a-Sn0.37Ge0.32Zn0.31O1.69
functional: ML-r2SCAN+rVV10
remark: a learned potential made the glass
Young's modulus: 98 GPa

amorphous Al76Mg24 oxynitride with 43% N
functional: ML-r2SCAN+rVV10
remark: a learned potential made the glass
Young's modulus: 175 GPa

a-Se0.73Ge0.14Te0.13
functional: ML-r2SCAN+rVV10
remark: a learned potential made the glass
Young's modulus: 13.8 GPa

Fe0.82Ca0.13Zr0.05 amorphous alloy
functional: ML-r2SCAN
remark: a learned potential made the glass; the modulus is about 15% above a fully relaxed glass's
Young's modulus: 88 GPa

amorphous Si44Mo26B15Hf15 at 2.307 g/cm³
functional: ML-r2SCAN+rVV10
remark: a learned potential made the glass
Young's modulus: 178 GPa

amorphous silicon yttrium hafnium oxynitride (Y/(Si+Y+Hf) = 0.21, Hf/(Si+Y+Hf) = 0.18, N/(N+O) = 0.32)
functional: ML-r2SCAN+rVV10
remark: a learned potential made the glass
Young's modulus: 123 GPa

amorphous Bi69Zn17W9Sn5 oxide
functional: ML-r2SCAN+rVV10
remark: a learned potential made the glass
Young's modulus: 48.9 GPa

amorphous Ge3Se79Te18
functional: ML-r2SCAN+rVV10
remark: a learned potential made the glass
Young's modulus: 13.5 GPa

a-S0.66Sb0.21Ge0.13
functional: ML-r2SCAN+rVV10
remark: a learned potential made the glass
Young's modulus: 16.7 GPa

amorphous Si11S47Te42
functional: ML-r2SCAN+rVV10
remark: a learned potential made the glass
Young's modulus: 16.0 GPa

a-Ti0.87Al0.13O1.94
functional: ML-r2SCAN+rVV10
remark: a learned potential made the glass
Young's modulus: 129 GPa

Y0.85B0.08Si0.07 amorphous alloy
functional: ML-r2SCAN
remark: a learned potential made the glass; the modulus is about 15% above a fully relaxed glass's
Young's modulus: 42.5 GPa

a-Te0.79As0.11Sb0.1
functional: ML-r2SCAN+rVV10
remark: a learned potential made the glass
Young's modulus: 19.8 GPa

a-Ge0.38Sn0.37Zr0.2Nb0.05O2.02
functional: ML-r2SCAN+rVV10
remark: a learned potential made the glass
Young's modulus: 98 GPa

a-Ta0.8Ge0.13Ba0.07O2.33
functional: ML-r2SCAN+rVV10
remark: a learned potential made the glass
Young's modulus: 84 GPa

a-Se0.76Ga0.18Ge0.06
functional: ML-r2SCAN+rVV10
remark: a learned potential made the glass
Young's modulus: 19.0 GPa